According to ML-r2SCAN, YSc5N6 (C2/m) (at 300 K) has an isotopically pure κ_ph of 14.1 W/mK. According to an ML model of the study of adsorption in HSE06 (starting from r2SCAN's structures), the (101) surface of tetragonal BaPr2ZnO5 (barium praseodymium zinc oxide) (P4/mbm) has an adsorption energy E_ads of H at the HSE06 level of -0.03 eV. At the ML-r2SCAN+rVV10 level, melt-quenched amorphous As0.46In0.28Sb0.26 (remark: a learned potential made the glass) shows a Young's modulus of elasticity of 41.5 GPa. According to ML-r2SCANh, tetragonal Cu2ZnSiS4 (I-42m) (remark: without LO-TO splitting) has a top zone-centre optical mode of 516 cm-1. According to ML-r2SCAN with hybrid band edges, amorphous Ge0.9Zr0.1O2 on GaN (remark: a learned potential made the glass; this method failed a lab check) has an electron barrier height of 1.11 eV. At the ML-r2SCAN level, trigonal Tl3InSb2Te2Se4 (P-3m1) shows a r2SCAN electronic dielectric constant of 18.7. At the ML-r2SCAN level, the (211) surface of orthorhombic K2InMoO4(PO4) (Ibca) (from the bulk band edges) shows an ionization potential of 7.20 eV. According to ML-r2SCAN+rVV10, a neutral vacancy on the Cd sublattice (V(Cd)) in rhombohedral MgCd4S5 (magnesium cadmium sulfide) (R3m) (Cd-rich) has an E_form of 4.27 eV. According to ML-r2SCAN+rVV10, Y3HfSb4 (Cmmm) has a shear modulus of 45.2 GPa. At the ML-r2SCAN+rVV10 level, tetragonal TiAl3(101) covered by half-Heusler LiZnP(110) (remark: this method failed a lab check) shows a work of separation W_sep of 1.97 J/m^2. According to ML-r2SCAN+rVV10, trigonal Sm3Al3V3Ga9Ru (P3) has a formation enthalpy of -0.51 eV/atom. According to ML-r2SCAN, tetragonal TiRhPdGe (titanium rhodium palladium germanide) (I-4m2) has an incompressibility of 195 GPa. At the ML-r2SCAN+D3 level, melt-quenched amorphous Te0.57Ge0.39Ga0.04 (remark: a learned potential made the glass) shows a formation energy per atom of 0.03 eV/atom. At the ML-r2SCAN+rVV10 level, P2/c GdTaO4(010) on P6/mmm ScB2(10-11) (remark: this method failed a lab check) shows a work of separation W_sep of 1.40 J/m^2. At the ML-r2SCAN+rVV10 level, melt-quenched amorphous Ba0.6Ge0.32Se0.08 (remark: a learned potential made the glass) shows a formation energy per atom of -0.72 eV/atom. At the ML-PBEsol + spin-orbit coupling level, cubic Ca3SnO (calcium tin oxide) (Pm-3m) shows an electron-phonon resistivity at 300 K of 34.9 μΩ-cm.